Neural-network predictions for possibly hypothetical materials.

At the ML-r2SCAN meta-GGA level, ErCuGe (P-62m) shows an ε″(633 nm) of 19.3.
According to ML-r2SCAN meta-GGA, Sc4Ga6Ge3AuO (R3) has an ε″(633 nm) of 27.8.